{"compound": "ordered AlGaSe₁.₅S₁.₅", "space_group": "#123", "system": "sulfur self-interstitial, in the growth that favours it most", "method": "ML-r2SCAN+rVV10 with HSE06 band edges", "remark": "further charges may be stable", "defect formation energy at the valence band maximum (q = 0) [eV]": 1.34}
{"compound": "BaMgTe2O7", "space_group": "Ama2", "method": "ML-r2SCAN", "C33 [GPa]": 204}